These calculated values have been blurred a little, so none is exact.

Going by approximate DFT-r2SCAN, the binding energy (positive if they attract) (Ge_Zr(0) + O_i(-2) → Ge_Zr–O_i(-2)) for a Ge_Zr-O_i pair in monoclinic zirconia should be 0.34 eV.
For a N_O-V_Al pair in rhombohedral lanthanum aluminate, the approximate PBE0 binding energy (positive if they attract) (N_O(0) + v_Al(-3) → N_O–v_Al(-3)) is about -0.61 eV.
Approximate DFT-HSE06 binding energy (positive if they attract) (Fermi level at mid-gap) for Ti on Si's site next to a vacancy of N in β-Si3N4 (P63/m): about 2.2 eV.
This section concerns a C_N-N_O pair in sinoite (disilicon dinitride oxide), whose binding energy (positive if they attract) (C_N(+1) + N_O(+1) → C_N–N_O(+2)) in approximate DFT-HSE06 is 0.9 eV.
Using approximate DFT-HSE06, we find that the binding energy (positive if they attract) (Fermi level at mid-gap) for interstitial H next to interstitial H in 2H-WS2 (P63/mmc) is about 2.5 eV.
As for a Sr_Hf-H_i pair in HZO (Pc, ordered alloy phase) (remark: the host may rearrange around Sr_Hf–H_i(+1)), the binding energy (positive if they attract) (Sr_Hf(0) + H_i(+1) → Sr_Hf–H_i(+1)) with approximate DFT-HSE06 comes out at 0.37 eV.
The binding energy (positive if they attract) (Fermi level at the valence band's top) for a N_Se-H_i pair in zincblende zinc selenide (F-43m), according to approximate DFT-HSE06, is about 2.1 eV.
For a N_O-Y_Zr pair in zircon (ZrSiO4), we find the approximate DFT-HSE06 binding energy (positive if they attract) (Fermi level at the host's own trapped electron's level) to be -0.46 eV.
Evaluating the binding energy (positive if they attract) (Fermi level at the valence band's top) for a Ti_Si-H_i pair in β-silicon nitride with approximate DFT-HSE06 gives 0.00 eV.
Here the binding energy (positive if they attract) (Fermi level at the valence band's top) for an O_As-Si_Ga pair in zincblende gallium arsenide (F-43m) is given by approximate DFT-HSE06 as about 0.45 eV.
